CaCu3Al2 (space group No. 62) by ML-r²SCAN → bulk resistivity at room temperature 21.2 μΩ-cm
Rb3Na2Ta6AgO18 (space group No. 186) by ML-r²SCAN → bulk modulus 150 GPa
AgIn3(110) surface (space group No. 123) by ML-r²SCAN → work function 4.04 eV
rhombohedral LaAlO3(01-12)/BaSe3(100) heterojunction by ML-r²SCAN+rVV10 with HSE06 band edges → VBM of LaAlO3 relative to BaSe3 -1.38 eV